Crystal & Theory & Remark & Result \\
\hline
amorphous Sb74La26 oxynitride with 35% N & ML-HSE06 & a learned potential made the glass & estimated band gap including tail states 2.87 eV \\
amorphous Se66Sb20Ge14 & ML-r2SCAN+D3 & a learned potential made the glass & estimated E_g excluding tail states 1.63 eV \\
amorphous Si0.49Al0.35Sc0.16O1.06N0.46 & ML-r²SCAN & a learned potential made the glass & estimated band gap including tail states 3.18 eV \\
amorphous Al53Sb28Mg12Ti7 oxide & ML-r²SCAN & a learned potential made the glass & estimated band gap including tail states 3.18 eV \\
amorphous Se50Ge27Si23 & ML-HSE06 & a learned potential made the glass & estimated E_g excluding tail states 2.04 eV \\
amorphous Al2O3-Sc2O3-SiO2 (molar ratio 73.1:19.2:7.7) & ML-r²SCAN & a learned potential made the glass & estimated band gap including tail states 4.21 eV \\
amorphous S70Se15Sb15 & ML-r2SCAN+D3 & a learned potential made the glass & estimated E_g excluding tail states 1.62 eV \\
amorphous MgO-Al2O3-SiO2 (molar ratio 75.7:13:11.3) & ML-HSE06 & a learned potential made the glass & estimated band gap including tail states 4.69 eV \\
amorphous Sb28Al9Ga63 & ML-HSE06 & a learned potential made the glass & estimated E_g excluding tail states 1.68 eV \\
amorphous SiO2-Y2O3-Ta2O5-TiO2 (molar ratio 80.7:9.7:4:5.7) & ML-r²SCAN & a learned potential made the glass & estimated band gap including tail states 3.71 eV \\
amorphous Ta0.54Si0.46O1.38N0.59 & ML-r²SCAN & a learned potential made the glass & estimated band gap including tail states 2.46 eV \\
a-Si$_{0.9}$La$_{0.1}$O$_{0.975}$N$_{0.65}$ & ML-HSE06 & a learned potential made the glass & estimated band gap including tail states 4.39 eV \\
amorphous S19Si11Ge15Se55 & ML-HSE06 & a learned potential made the glass & estimated E_g excluding tail states 2.64 eV \\
amorphous SiO2-MgO (molar ratio 63:37) & ML-r²SCAN & a learned potential made the glass & estimated band gap including tail states 4.35 eV \\
amorphous S42As31Se20Sb7 & ML-HSE06 & a learned potential made the glass & estimated E_g excluding tail states 2.36 eV \\
amorphous Si21Ga11Ge44Te24 & ML-HSE06 & a learned potential made the glass & estimated E_g excluding tail states 1.55 eV \\
amorphous Si0.5Al0.5O0.89N0.57 & ML-HSE06 & a learned potential made the glass & estimated band gap including tail states 4.34 eV \\
amorphous Si73Y19Ta8 oxynitride with 7% N & ML-r²SCAN & a learned potential made the glass & estimated band gap including tail states 3.74 eV \\
amorphous Al72La23Si5 oxide & ML-r²SCAN & a learned potential made the glass & estimated band gap including tail states 4.18 eV \\
amorphous S79Sb14Si7 & ML-r2SCAN+D3 & a learned potential made the glass & estimated E_g excluding tail states 1.83 eV \\
amorphous SiO2-La2O3 (molar ratio 68.4:31.6) & ML-HSE06 & a learned potential made the glass & estimated band gap including tail states 5.73 eV \\
amorphous Te56Ge24As20 & ML-HSE06 & a learned potential made the glass & estimated E_g excluding tail states 1.33 eV \\
amorphous Si0.66Mg0.26Y0.08O1.55N0.1 & ML-HSE06 & a learned potential made the glass & estimated band gap including tail states 5.04 eV \\
amorphous SiO2-Al2O3-TiO2 (molar ratio 92.1:4.7:3.1) & ML-HSE06 & a learned potential made the glass & estimated band gap including tail states 5.25 eV \\
amorphous Se67As21Sb12 & ML-HSE06 & a learned potential made the glass & estimated E_g excluding tail states 1.91 eV \\
amorphous Se65Ge24Si11 & ML-r2SCAN+D3 & a learned potential made the glass & estimated E_g excluding tail states 1.76 eV \\
amorphous As56Al25Sr19 oxide & ML-HSE06 & a learned potential made the glass & estimated band gap including tail states 4.76 eV \\
amorphous Se63Ge20Sb17 & ML-HSE06 & a learned potential made the glass & estimated E_g excluding tail states 2.19 eV \\
amorphous GeO2-Y2O3 (molar ratio 91.9:8.1) & ML-HSE06 & a learned potential made the glass & estimated band gap including tail states 4.69 eV \\
amorphous Si73Nb14Al13 oxide & ML-HSE06 & a learned potential made the glass & estimated band gap including tail states 4.76 eV \\
amorphous Te53Ge39Ga8 & ML-HSE06 & a learned potential made the glass & estimated E_g excluding tail states 1.29 eV \\
amorphous Si0.48Ta0.46Y0.06O1.17N0.69 & ML-r²SCAN & a learned potential made the glass & estimated band gap including tail states 2.50 eV \\